# A fitted model's guesses for known or invented materials

V2Pa2Ca4Sb6O21 [R3, rhombohedral]
functional: ML-r2SCAN+U
CBM effective mass: 8.4 m0

Mn3Sb2O4I4 [Cmce, orthorhombic]
functional: ML-r2SCAN+U+rVV10
CBM effective mass: 1.92 m0

AlTlO2 [Pnma, orthorhombic]
functional: ML-r2SCAN meta-GGA
CBM effective mass: 0.45 m0

MnSr2SeS2 [P21, monoclinic]
functional: ML-r2SCAN meta-GGA
CBM effective mass: 0.95 m0

KSb5O8 [P-1, triclinic]
functional: ML-r2SCAN meta-GGA
CBM effective mass: 1.53 m0

monoclinic HoP5O14 [C2/c, monoclinic]
functional: ML-r2SCAN meta-GGA
CBM effective mass: 0.54 m0

YLuP2S8 [Amm2]
functional: ML-r2SCAN+rVV10
CBM effective mass: 1.13 m0

BiAgBaS3 [P21/m, monoclinic]
functional: ML-r2SCAN+rVV10
CBM effective mass: 0.44 m0

Hg3As2Br2 [P-1, triclinic]
functional: ML-r2SCAN+rVV10
CBM effective mass: 0.34 m0

SnZnAsP [I212121, orthorhombic]
functional: ML-r2SCAN meta-GGA
CBM effective mass: 0.069 m0

W2Si3As3Se4 [P-6, hexagonal]
functional: ML-r2SCAN meta-GGA
CBM effective mass: 0.52 m0

HgBa2Sb2 [Cc, monoclinic]
functional: ML-r2SCAN+rVV10
CBM effective mass: 0.275 m0

AgU2O6 [Imma]
functional: ML-r2SCAN+U
CBM effective mass: 19.7 m0

WGdN3 [P21/m, monoclinic]
functional: ML-HSE06 with spin-orbit coupling where it matters, over all directions
CBM effective mass: 0.70 m0

CrTeBr [P3m1, trigonal]
functional: ML-r2SCAN+rVV10
CBM effective mass: 1.16 m0

Rb4Cu9Ag3S8 [C2/m]
functional: ML-r2SCAN+rVV10
CBM effective mass: 0.43 m0

Ti4Y4Na5O16F [I-4, tetragonal]
functional: ML-r2SCAN meta-GGA
CBM effective mass: 2.34 m0

BaCu2SnSe4 (BCTSe) [P3121, trigonal]
functional: ML-r2SCAN+rVV10
CBM effective mass: 0.131 m0

C8H14N2O9Sr [C2/c, monoclinic]
functional: ML-r2SCAN+rVV10
CBM effective mass: 8.6 m0

Sr2AlCaO5 [Ima2]
functional: ML-r2SCAN+U
CBM effective mass: 2.65 m0

Gd2BaK2O5 [R3m, rhombohedral]
functional: ML-r2SCAN meta-GGA
CBM effective mass: 0.82 m0

P3S4Cl [P21/c, monoclinic]
functional: ML-r2SCAN meta-GGA
CBM effective mass: 1.93 m0

Cs7CaGd2B15O30 [R32]
functional: ML-r2SCAN meta-GGA
CBM effective mass: 0.62 m0

ZrNa2Ge2O7 [P-1, triclinic]
functional: ML-r2SCAN meta-GGA
CBM effective mass: 0.50 m0